A fitted model's guesses for possibly hypothetical materials (not calculations)

Ni4OsTa3Te4 (P2/m) by ML-DFT-HSE06 => predicted bandgap energy 0.00 eV
HfZrTiNi2Pd2P4 (Pm, #6) by ML-DFT-HSE06 => predicted bandgap energy 0.00 eV
Ga2SrI8 (C2/m, #12) by ML-DFT-HSE06 => predicted bandgap energy 3.03 eV
InGaUCl6 (P-31c) by ML-DFT-HSE06 => predicted bandgap energy 2.54 eV
CuFeScIrO5 (P3m1, #156) by ML-DFT-HSE06 => predicted bandgap energy 1.47 eV
CaEu2Pb2CN4O4 (P-1, #2) by ML-DFT-HSE06 => predicted bandgap energy 1.30 eV
AuGe13Si17P (P2/m) by ML-DFT-HSE06 => predicted bandgap energy 0.34 eV
ScNaGeI6 (P312) by ML-DFT-HSE06 => predicted bandgap energy 2.86 eV
Rb5ScO4 (Pmmn, #59) by ML-DFT-HSE06 => predicted bandgap energy 3.18 eV
Ca4ScAsS4 (I4/mmm) by ML-DFT-HSE06 => predicted bandgap energy 0.70 eV
ordered Ba0.75Sr0.75Ca0.5PCl (Cm, #8) by ML-DFT-HSE06 => predicted bandgap energy 2.00 eV
Ba4Pu3O10 (I4/mmm, #139) by ML-DFT-HSE06 => predicted bandgap energy 2.81 eV
SrSnWO6 (P-31c, #163) by ML-DFT-HSE06 => predicted bandgap energy 4.15 eV
LiAlPo2 (R-3m) by ML-DFT-HSE06 => predicted bandgap energy 0.35 eV
Fr3RbNa8Nb4Te16 (I-42m, #121) by ML-DFT-HSE06 => predicted bandgap energy 1.82 eV
PdSbPS (P2_1/m, #11) by ML-DFT-HSE06 => predicted bandgap energy 0.00 eV